# A fitted model's guesses

* Al2SiO5 [P-1], absolute temperature 300 K: ML-r2SCAN tunnelling percent of conductivity 3
* (10-2)-oriented YNMO surface [P2_1/c]: ML-r²SCAN+U tensile surface stress averaged over directions 1.3 N/m
* PdBe2 [Fd-3m]: ML-r2SCAN states at Fermi level 0.25 per eV per atom
* ScTi2C [P-1]: ML-r2SCAN daylight through a 10 nm film 31 %
* Eu3O4Br [Cmcm]: ML-r2SCAN Debye temperature of the mean phonon frequency 476 K
* cobalt hydroxide [C2/m]: ML-r²SCAN+U+rVV10 distance to the next conduction band of its spin 0.5 eV
* V3WGe4 [R3]: ML-r2SCAN magnetisation 0.03 T
* V4H13SBrN15O13 [P2_1]: ML-r²SCAN+rVV10 hole density of states mass 11 m_e
* Mg5Rh2Au [Pbam]: ML-r2SCAN reflectance (550 nm) 51 %
* Pt5Al2Sn2 [P-1]: ML-r2SCAN colour CIELAB (L*) 79
* Na2NbOF5 [C2]: ML-r²SCAN + SOC valence spin splitting 0.3 meV
* InSe [C2/m], O on Se's site, in the growth that favours it most: ML-r²SCAN+rVV10 with HSE06 band edges (remark: further charges may be stable) formation energy with Fermi level at valence band top (charge +2) 1.6 eV